Estimates for ideal, clean interfaces

According to surrogate r²SCAN+rVV10, Pm-3m PaIr3(110) on I4/mmm Ba2SnO4(001) (remark: this method failed a lab check: work of separation) has a work of separation of 1.3 J/m².

According to surrogate r²SCAN+rVV10, the orthorhombic SnS(100)/cubic KZnF3(110) interface has a work of separation of 0.4 J/m².

According to surrogate r²SCAN+rVV10, the cubic SrF2(110)/rhombohedral SrCN2(11-20) interface has a work of separation of 0.7 J/m².

At the surrogate r²SCAN+rVV10 level, the cubic Fe(111)/MAX-phase Ti2AlN(0001) interface shows a work of separation of 4.6 J/m².

At the surrogate r²SCAN+rVV10 level, the monoclinic As2Te3(001)/rhombohedral RbLuSe2(0001) interface shows a work of separation of 0.4 J/m².

According to surrogate r²SCAN+rVV10, the rhombohedral Ti8C5(0001)/tetragonal ScVO4(100) interface (remark: this method failed a lab check: work of separation) has a work of separation of 3.5 J/m².

According to surrogate r²SCAN+rVV10, the monoclinic Ni3Sn4(001)/rhombohedral LiPb(01-12) interface has a work of separation of 1.2 J/m².

At the surrogate r²SCAN+rVV10 level, the tetragonal Nb5Si3(110)/hexagonal Zn(0001) interface shows a work of separation of 3.3 J/m².

At the surrogate r²SCAN+rVV10 level, the cubic Fe4N(111)/orthorhombic BaI2(001) interface (remark: this method failed a lab check: work of separation) shows a work of separation of 0.8 J/m².

According to surrogate r²SCAN+rVV10, the tetragonal WSi2(001)/cubic PtAl(100) interface has a work of separation of 2.9 J/m².

According to surrogate r²SCAN+rVV10, Fm-3m Al(100) on I-42d ZnSiAs2(110) (remark: this method failed a lab check: work of separation) has a work of separation of 1.1 J/m².

According to surrogate r²SCAN+rVV10, the cubic Ge(110)/orthorhombic MgGeN2(010) interface has a work of separation of 1.9 J/m².

At the surrogate r²SCAN+rVV10 level, the β′-NbRu(110)/orthorhombic ScGe(001) interface shows a work of separation of 3.1 J/m².

According to surrogate r²SCAN+rVV10, the tetragonal W2B(001)/orthorhombic CaZrO3(010) interface (remark: this method failed a lab check: work of separation) has a work of separation of 3.2 J/m².

According to surrogate r²SCAN+rVV10, the L12 Ni3Si(110)/rhombohedral InF3(01-12) interface (remark: this method failed a lab check: work of separation) has a work of separation of 1.4 J/m².

According to surrogate r²SCAN+rVV10, Fm-3m Ag(111) on Fm-3m LaN(100) (remark: this method failed a lab check: work of separation) has a work of separation of 1 J/m².